Properties predicted by machine learning for real and hypothetical materials (not calculations):

ML-r2SCAN+rVV10 predicts that Pt(111) on top of Ta₂C(01−12) (remark: this method failed a lab check) has a work of adhesion (capped at twice the metal surface energy) of 4.2 J/m2. ML-r2SCAN+rVV10 gives Ca(111) on top of PbF₂(110) (remark: this method failed a lab check) a work of adhesion (capped at twice the metal surface energy) of 1.0 J/m2. ML-r2SCAN+rVV10 gives Bi(0001) on top of Na₂O(111) (remark: this method failed a lab check) a work of adhesion (capped at twice the metal surface energy) of 0.31 J/m2. ML-r2SCAN+rVV10 gives Cd(0001) on top of NbSi₂(0001) (remark: this method failed a lab check) a work of adhesion (capped at twice the metal surface energy) of 0.9 J/m2. ML-r2SCAN+rVV10 gives Fe(110) on top of YOF(0001) (remark: this method failed a lab check) a work of adhesion (capped at twice the metal surface energy) of 0.6 J/m2. ML-r2SCAN+rVV10 predicts that Nb(110) on Al2SiO5(101) (andalusite structure) (remark: this method failed a lab check) has a work of adhesion (capped at twice the metal surface energy) of 1.4 J/m2. ML-r2SCAN+rVV10 gives Pb(111) on top of Ta-terminated Ta₂B(001) (remark: this method failed a lab check) a work of adhesion (capped at twice the metal surface energy) of 0.9 J/m2. ML-r2SCAN+rVV10 predicts that Be(0001) on top of BaF₂(111) (remark: this method failed a lab check) has a work of adhesion (capped at twice the metal surface energy) of 0.48 J/m2. ML-r2SCAN+rVV10 predicts that Sb(0001) on N-ended Ti3AlN(001) (antiperovskite structure) (remark: this method failed a lab check) has a work of adhesion (capped at twice the metal surface energy) of 0.6 J/m2. ML-r2SCAN+rVV10 gives Tl(0001) on top of PbWO₄(001) (remark: this method failed a lab check) a work of adhesion (capped at twice the metal surface energy) of 0.40 J/m2. ML-r2SCAN+rVV10 gives Li(110) on Ta2B(101) (CuAl2 structure) (remark: this method failed a lab check) a work of adhesion (capped at twice the metal surface energy) of 1.1 J/m2. ML-r2SCAN+rVV10 predicts that Ti(0001) on top of VC(110) (remark: this method failed a lab check) has a work of adhesion (capped at twice the metal surface energy) of 4.9 J/m2. ML-r2SCAN+rVV10 predicts that Cu(001) on BaSO4(001) (baryte structure) (remark: this method failed a lab check) has a work of adhesion (capped at twice the metal surface energy) of 0.5 J/m2. ML-r2SCAN+rVV10 gives Pt(111) on top of BeAl₂O₄(100) (remark: this method failed a lab check) a work of adhesion (capped at twice the metal surface energy) of 1.5 J/m2. ML-r2SCAN+rVV10 predicts that V(110) on Li2O(111) (antifluorite structure) (remark: this method failed a lab check) has a work of adhesion (capped at twice the metal surface energy) of 0.7 J/m2. ML-r2SCAN+rVV10 predicts that Pt(111) on top of Ta-terminated Ta₂N(0001) (remark: this method failed a lab check) has a work of adhesion (capped at twice the metal surface energy) of 4.1 J/m2. ML-r2SCAN+rVV10 predicts that NiAl(110) on top of LiGaO₂(010) (remark: this method failed a lab check) has a work of adhesion (capped at twice the metal surface energy) of 1.4 J/m2. ML-r2SCAN+rVV10 gives Re(0001) on top of Ni₂Si(210) (remark: this method failed a lab check) a work of adhesion (capped at twice the metal surface energy) of 4.7 J/m2. ML-r2SCAN+rVV10 predicts that Ir(111) on top of Nb₂C(01−12) (remark: this method failed a lab check) has a work of adhesion (capped at twice the metal surface energy) of 4.5 J/m2. ML-r2SCAN+rVV10 gives Ni(111) on top of Ti₂N(101) (remark: this method failed a lab check) a work of adhesion (capped at twice the metal surface energy) of 3.5 J/m2. ML-r2SCAN+rVV10 predicts that Bi(0001) on top of PtCoO₂(01−12) (remark: this method failed a lab check) has a work of adhesion (capped at twice the metal surface energy) of 0.6 J/m2. ML-r2SCAN+rVV10 predicts that Pb(111) on top of KBr(110) (remark: this method failed a lab check) has a work of adhesion (capped at twice the metal surface energy) of 0.27 J/m2. ML-r2SCAN+rVV10 predicts that Tl(0001) on top of MoN-terminated MoN(11−20) (remark: this method failed a lab check) has a work of adhesion (capped at twice the metal surface energy) of 1.0 J/m2. ML-r2SCAN+rVV10 predicts that Ir(001) on top of Nb₂O₅(111) (remark: this method failed a lab check) has a work of adhesion (capped at twice the metal surface energy) of 1.4 J/m2. ML-r2SCAN+rVV10 predicts that CuPd(110) on MgF2(100) (rutile structure) (remark: this method failed a lab check) has a work of adhesion (capped at twice the metal surface energy) of 0.41 J/m2. ML-r2SCAN+rVV10 predicts that CuPd(110) on Si3N4(0001) (α-silicon nitride structure) (remark: this method failed a lab check) has a work of adhesion (capped at twice the metal surface energy) of 2.1 J/m2. ML-r2SCAN+rVV10 predicts that Li(110) on top of SrMoO₄(112) (remark: this method failed a lab check) has a work of adhesion (capped at twice the metal surface energy) of 0.9 J/m2. ML-r2SCAN+rVV10 gives AgMg(110) on Ti-ended Ti2AlC(0001) (211 MAX structure) (remark: this method failed a lab check) a work of adhesion (capped at twice the metal surface energy) of 2.2 J/m2. ML-r2SCAN+rVV10 predicts that AgMg(110) on top of LaB₆(111) (remark: this method failed a lab check) has a work of adhesion (capped at twice the metal surface energy) of 1.4 J/m2. ML-r2SCAN+rVV10 gives Co(0001) on top of diamond-type C(110) (remark: this method failed a lab check) a work of adhesion (capped at twice the metal surface energy) of 4.7 J/m2. ML-r2SCAN+rVV10 gives Ag(111) on top of TaB(111) (remark: this method failed a lab check) a work of adhesion (capped at twice the metal surface energy) of 2.5 J/m2. ML-r2SCAN+rVV10 predicts that Zr(0001) on top of TiN(001) (remark: this method failed a lab check) has a work of adhesion (capped at twice the metal surface energy) of 3.1 J/m2.